Learned estimates of DFT results for real and hypothetical materials:

Calculations on amorphous Ho0.7Y0.3O1.5 on GaN with ML-r2SCAN with hybrid band edges (remark: a learned potential made the glass; this method failed a lab check; 4f levels left out) yield an electron barrier from GaN into Ho0.7Y0.3O1.5 of 1.29 eV.
With ML-r2SCAN+rVV10 with HSE06 band edges, we obtain for Ru(0001)/anatase-structured TiO2(001) a Schottky barrier Φn of 0.42 eV.
With ML-r²SCAN, we obtain for YSb on H-terminated diamond(110) an interface energy of 0.23 J m-2.
Calculations on LiBr(100) (Fm-3m) on WSe2(0001) (P6_3/mmc) with ML-r2SCAN+rVV10 (remark: this method failed a lab check) yield a W_sep of 0.25 J m-2.
Calculations on the W self-interstitial (W_{i}) in Ra2BaWO6 (space group Fm-3m) with ML-HSE (remark: further charges may be stable) yield a (0/−) thermodynamic transition level above the valence band edge of 3.89 eV.
With ML-GGA-PBEsol, we obtain for SrLiMg5Al4Sn4 (space group C2/m) a formation energy per atom of -0.17 eV/atom.
With ML-r2SCAN+rVV10, we obtain for LaN(100) (Fm-3m) on Ba2NF(10-14) (R-3m) (remark: this method failed a lab check) a W_sep of 1.05 J m-2.
With ML-r2SCAN+rVV10, we obtain for (Ta2O5)0.51(La2O3)0.31(Bi2O3)0.18 glass (remark: a learned potential made the glass) a Young's modulus of elasticity of 78 GPa.